Estimated by a model fitted to DFT

estimated hybrid DFT (HSE06) predicts that a N–Ca defect pair (NO–CaLa) in rhombohedral perovskite LaAlO₃ has a binding energy Eb (positive means attraction) for neutral pair from neutral constituents of 1.35 eV.

ML-hybrid DFT (HSE06) gives K on In's site next to N on P's site in zinc-blende InP (F-43m) a binding energy Eb (positive means attraction) for (K_In-N_P)′′ from K_In′′ + N_P× of 0.76 eV.

estimated hybrid DFT (HSE06) gives As on O's site next to interstitial Cu in alpha-quartz SiO2 (P3221) a binding energy Eb (positive means attraction) for (As_O-Cuᵢ)′′ from As_O′ + Cuᵢ′ of 0.34 eV.

surrogate hybrid DFT (HSE06) predicts that a Ni–S defect pair (Niᵢ–S_C) in diamond (C) has a binding energy Eb (positive means attraction) for (S_C-Niᵢ)•• from S_C•• + Niᵢ× of 0.14 eV.

ML-hybrid DFT (HSE06) predicts that a Co–Cd defect pair (Coᵢ–Cd_Ga) in wurtzite GaN has a binding energy Eb (positive means attraction) for (Cd_Ga-Coᵢ)•• from Cd_Ga× + Coᵢ•• of 1.36 eV.

ML-estimated hybrid DFT (HSE06) gives O on N's site next to interstitial Li in wurtzite AlN (P63mc) a binding energy Eb (positive means attraction) for EF at the VBM of -0.7 eV.

ML-hybrid DFT (HSE06) predicts that interstitial H next to interstitial Mn in monoclinic HfO2 (P21/c) has a binding energy Eb (positive means attraction) for (Hᵢ-Mnᵢ)••• from Hᵢ• + Mnᵢ•• of -0.28 eV.

ML-estimated hybrid DFT (HSE06) gives a Na–Ge defect pair (NaZn–GeGa) in InGaZnO₄ (P2/m) (long-range-ordered alloy) a binding energy Eb (positive means attraction) for (Ge_Ga-Na_Zn)× from Ge_Ga• + Na_Zn′ of 0.43 eV.

ML-predicted hybrid DFT (HSE06) gives a vacancy–Ga defect pair (VSi–GaHf) in HfSiO₄ (I4₁/amd) a binding energy Eb (positive means attraction) for EF at the VBM of 0.9 eV.

ML-predicted hybrid DFT (HSE06) gives a La–K defect pair (LaSn–KSn) in romarchite (SnO) a binding energy Eb (positive means attraction) for neutral pair from neutral constituents of 0.94 eV.

ML-predicted hybrid DFT (HSE06) gives a Sb–F defect pair (SbSi–FC) in 4H-SiC a binding energy Eb (positive means attraction) for (F_C-Sb_Si)• from F_C× + Sb_Si• of 1.73 eV.

ML-estimated hybrid DFT (HSE06) predicts that a S–N defect pair (SO–NO) in α-Al₂O₃ (R3̄c) has a binding energy Eb (positive means attraction) for neutral pair from neutral constituents of 0.42 eV.

surrogate hybrid DFT (HSE06) predicts that an O–Na defect pair (Oᵢ–Na_In) in cubic In₂O₃ has a binding energy Eb (positive means attraction) for neutral pair from neutral constituents of 2.57 eV.

ML-estimated hybrid DFT (HSE06) gives a P–K defect pair (PO–KZr) in zircon (ZrSiO₄) a binding energy Eb (positive means attraction) for (K_Zr-P_O)•• from K_Zr′ + P_O••• of 5.37 eV.

surrogate hybrid DFT (HSE06) predicts that a vacancy–Re defect pair (VO–ReZr) in monoclinic ZrO₂ has a binding energy Eb (positive means attraction) for (Re_Zr-V_O)•• from Re_Zr• + V_O• of 0.35 eV.

ML-predicted hybrid DFT (HSE06) gives a Hf–Cu defect pair (HfGa–CuGa) in monoclinic Ga₂O₃ a binding energy Eb (positive means attraction) for (Cu_Ga-Hf_Ga)× from Cu_Ga′ + Hf_Ga• of 0.57 eV.

ML-estimated hybrid DFT (HSE06) gives Ge on B's site next to interstitial Ni in h-BN (P63/mmc) a binding energy Eb (positive means attraction) for (Ge_B-Niᵢ)′ from Ge_B′ + Niᵢ× of 1.17 eV.

ML-predicted hybrid DFT (HSE06) predicts that a Fe–vacancy defect pair (Feᵢ–V_Ga) in zinc-blende GaAs (F4̄3m) has a binding energy Eb (positive means attraction) for (V_Ga-Feᵢ)× from V_Ga′ + Feᵢ• of 1.3 eV.

surrogate hybrid DFT (HSE06) predicts that a vacancy–La defect pair (VZn–LaZn) in B4 ZnO has a binding energy Eb (positive means attraction) for EF at the VBM of 0.53 eV.

surrogate hybrid DFT (HSE06) predicts that Li on Si's site next to Zn on Si's site in Si2N2O (Cmc21) has a binding energy Eb (positive means attraction) for (Li_Si-Zn_Si)′′ from Li_Si′ + Zn_Si′ of 0.39 eV.

surrogate hybrid DFT (HSE06) gives Ga on Si's site next to Si on N's site in beta-Si3N4 (P63/m) a binding energy Eb (positive means attraction) for (Ga_Si-Si_N)•• from Ga_Si× + Si_N•• of 3.4 eV.

ML-estimated hybrid DFT (HSE06) gives Se on W's site next to interstitial H in 2H-WSe2 (P63/mmc) a binding energy Eb (positive means attraction) for neutral pair from neutral constituents of 0.98 eV.

ML-estimated hybrid DFT (HSE06) predicts that a Sr–P defect pair (SrHf–PHf) in ordered Hf₀.₅Zr₀.₅O₂ (Pc) (long-range-ordered alloy) has a binding energy Eb (positive means attraction) for (P_Hf-Sr_Hf)′′′′′ from P_Hf′′′ + Sr_Hf′′ of -0.33 eV.

estimated hybrid DFT (HSE06) predicts that a Ni–Al defect pair (NiZn–AlZn) in zinc-blende ZnSe (F4̄3m) has a binding energy Eb (positive means attraction) for (Al_Zn-Ni_Zn)× from Al_Zn• + Ni_Zn′ of 0.39 eV.

surrogate hybrid DFT (HSE06) gives a H–H defect pair (Hᵢ–Hᵢ) in rock-salt MgO a binding energy Eb (positive means attraction) for (Hᵢ-Hᵢ)•• from Hᵢ• + Hᵢ• of -0.08 eV.

ML-hybrid DFT (HSE06) gives a Fe–Sn defect pair (Feᵢ–Sn_Si) in Si-I a binding energy Eb (positive means attraction) for neutral pair from neutral constituents of -0.01 eV.

ML-hybrid DFT (HSE06) predicts that a C–C defect pair (Cᵢ–C_Te) in zinc-blende ZnTe has a binding energy Eb (positive means attraction) for (C_Te-Cᵢ)× from C_Te′′ + Cᵢ•• of 3.26 eV.

estimated hybrid DFT (HSE06) gives a Zn–Fe defect pair (ZnGe–FeGe) in tetragonal GeO₂ a binding energy Eb (positive means attraction) for (Fe_Ge-Zn_Ge)′′′ from Fe_Ge′ + Zn_Ge′′ of -0.78 eV.

estimated hybrid DFT (HSE06) gives a S–Li defect pair (SO–LiBe) in wurtzite BeO a binding energy Eb (positive means attraction) for EF at the CBM of -0.75 eV.

ML-predicted hybrid DFT (HSE06) predicts that a Ni–Sn defect pair (Niᵢ–Sn_Ge) in zinc-blende Si₀.₅Ge₀.₅ (long-range-ordered alloy) has a binding energy Eb (positive means attraction) for (Sn_Ge-Niᵢ)× from Sn_Ge× + Niᵢ× of 0.07 eV.

ML-predicted hybrid DFT (HSE06) predicts that a Lu–C defect pair (LuLa–CO) in A-La₂O₃ has a binding energy Eb (positive means attraction) for (C_O-Lu_La)× from C_O× + Lu_La× of 0.42 eV.

surrogate hybrid DFT (HSE06) gives a vacancy–Y defect pair (VMo–YMo) in 2H-MoS₂ (P6₃/mmc) a binding energy Eb (positive means attraction) for neutral pair from neutral constituents of 1.59 eV.